formula, symmetry, system, theory, remark, result
rhombohedral Ge, R-3m, isolated Pd solute atom, ML-r2SCAN+rVV10, -, solution enthalpy referenced to the pure solute element 0.34 eV
tetragonal intermetallic ZrPt2, I41/amd, -, ML-r2SCAN meta-GGA, -, ρ(300 K) 18.7 μΩ cm
V3Sn on AlN(10-10), -, -, ML-r2SCAN meta-GGA, -, specific interfacial energy 2.28 J/m²
a-Sc0.5Ge0.5O1.5N0.17/GaN heterojunction, -, -, ML-r2SCAN with hybrid band edges, a learned potential made the glass; this method failed a lab check, ΔEc (barrier for electrons) 1.44 eV
In3UCl7, Pm, -, ML-r2SCAN+U+rVV10, -, me* 21.8 m_0
monoclinic cesium potassium rhenium oxide (Cs4KReO6), C2/m, -, ML-r2SCAN meta-GGA, -, E_form -1.81 eV/atom
(114)-oriented tetragonal Fe6Mg4MoSr2Ta2 surface, I41/amd, -, ML-RPBE, -, O adsorption energy (RPBE) -2.23 eV
cubic YSb (100) on a tetragonal CaO2 (001) substrate, -, -, ML-r2SCAN+rVV10, this method failed a lab check, work of interfacial separation 2.22 J/m²